Neural-network predictions for possibly hypothetical materials (not calculations).

With ML-r²SCAN+rVV10, we obtain for monolayer BiOCl on Au(100) an unrelaxed W_sep of 0.40 J/m^2.
With ML-r²SCAN+rVV10, we obtain for monolayer PtTe2 on Au(111) an unrelaxed W_sep of 0.94 J/m^2.
With ML-r²SCAN+rVV10, we obtain for the Co(10-10)/PdSe2 monolayer junction an unrelaxed W_sep of 3.57 J/m^2.
Calculations on the MoSi2(110)/PdS2 monolayer junction with ML-r²SCAN+rVV10 yield an unrelaxed W_sep of 1.56 J/m^2.